* rhombohedral RbErO2 (10-11)/rhombohedral LaAlO3 (10-14) junction: ML-r2SCAN+rVV10 (remark: this method failed a lab check) work of separation 1.12 J/m2
* In32Bi2Te15S31 (Pm): ML-HSEsol estimated band gap Eg 1.42 eV
* WCo3Mo2 (Im-3m): ML-r2SCAN meta-GGA bulk modulus K 259 GPa
* ZrNi2Ga on a Ge (100) substrate: ML-r2SCAN meta-GGA interfacial energy 0.37 J/m2
* Pt4Ag4Ga (0001) surface (P-3m1): ML-r2SCAN meta-GGA E_surf 1.01 J/m2
* MgRhF6 (C2/m): ML-r2SCAN+rVV10 electron effective mass 21.4 mₑ
* NbCoMnSc2 (110) surface (P4/mbm): ML-r2SCAN meta-GGA E_surf 1.66 J/m2
* RbMnP3O9 (P-6c2): ML-r2SCAN+U and HSE06 static dielectric constant 5.75
* W2V5Pt2 (I4/mmm): ML-r2SCAN meta-GGA intraband plasma energy at the r2SCAN level 3.27 eV
* La3PtSb (Pnma): ML-r2SCAN meta-GGA (remark: without LO-TO splitting) top zone-centre optical mode 145 cm⁻¹
* LiTiCrTe2S2 (P-1), at 300 K: ML-r2SCAN meta-GGA monoisotopic lattice thermal conductivity 3.3 W/m·K
* KBaH7C2O3 (P1): ML-r2SCAN+rVV10 shear elastic modulus 10.3 GPa